However they are worded, all statements below give machine-learned estimates of the named method's results, not calculations or measurements. Some random noise has been added.

ML-estimated HSE06 predicts the neutral-pair binding energy (positive when the pair is more stable than its separate neutral parts) for an extra Au atom between lattice sites with an interstitial Na atom as its nearest neighbour in zinc-blende AlAs to be 1.7 eV.
For reference, the ML-estimated r2SCAN+rVV10 separation energy per unit area (after relaxation, impurity kept on the side that minimizes the energy) for zircon-type ZrSiO4(101) coated with Sn(100), with a sheet density of 1.4e15 Zr atoms per cm² at the boundary (remark: this method failed a lab check: a work of adhesion's change between two substrates) is 1.94 J/m2.
Property: film-substrate work of separation (including relaxation, with the impurity remaining on the surface where it is more stable); system: the W(110)-on-rhombohedral perovskite-type LaAlO3(10-14) interface carrying a sheet density of 9.9e14 Al atoms per cm² (remark: not checked against measurements); ML-estimated r2SCAN value: 1.6 J/m2.
Note that the ML-estimated r2SCAN solute segregation energy (energy with the dopant at its preferred interface site less that with it in the semiconductor) for the Bi/Si(001) heterointerface hosting an extra Ta atom between lattice sites (remark: an idealized interface) is -0.2 eV.
The ML-estimated HSE06 number for the association energy (energy released on pairing, with all species neutral) of a complex of an extra Sc atom between lattice sites and Ag substituting for Ge at nearest-neighbour separation in quartz-type GeO2 is about 6.7 eV.
[ML-estimated r2SCAN] The work of adhesion (energy per area to part the interface into relaxed surfaces, leaving the impurity where the energy is lower) for the Al(001)/TiO2(110) (rutile structure) stack with 13.6 atoms of N per square nanometre between the layers (remark: not checked against measurements) is about 1.7 J/m².
Q: What is the ML-estimated HSE06 interstitial binding energy (relative to the existing neutral cluster and a distant neutral interstitial, positive if bound) for one Pd atom in an interstitial position attached to the SbV cluster in silicon? A: 3.63 eV.
The ML-estimated HSE06 data give the neutral complex binding energy for the first-neighbour pair formed by substitutional La on the Zr site and Mg on the Zr sublattice in zircon, ZrSiO4 as about -0.1 eV.
